Predictions of a model fitted to DFT for possibly hypothetical materials (not first-principles results).

Crystal & Space group & System & Method & Remark & Result \\
\hline
Ca2GaRu7 & P-4m2 & - & ML-r2SCAN & - & energy of formation 0.00 eV/atom \\
AlY on top of a-HfO$_2$ & - & - & ML-r2SCAN & a learned potential made the glass & unrelaxed work of separation 3.04 J/m² \\
Ti$_6$Cd$_4$Cu$_9$Ge$_5$B$_3$ & #5 & - & ML-r2SCAN & - & shear modulus 67 GPa \\
monolayer InSe contacted by Bi(01$\bar{1}$2) & - & - & ML-r²SCAN+rVV10 with HSE06 band edges & this method failed a lab check & electron barrier 0.22 eV \\
Co(0001) on a Mo$_5$Si$_3$(101) substrate & - & - & ML-r²SCAN+rVV10 & this method failed a lab check & work of separation 4.25 J/m² \\
Ca$_2$MnSbO$_6$ & #11 & V$_{Ca}$ migration, ion charge: 2, path: the easiest & ML-r²SCAN+U on a learned potential's paths & - & migration barrier 2.57 eV \\
GaAs$_{0.125}$Sb$_{0.875}$/InP on GaAs(001) & - & - & ML-HSE06 with spin–orbit coupling & this method failed a lab check & electron barrier from the first layer into the second -0.30 eV \\
Sr$_2$SiO$_4$ & #14 & chromium atom occupying a strontium lattice site (CrSr) & ML-DD-RSH-CAM & further charges may be stable & transition level above valence band (+1/0) 3.47 eV \\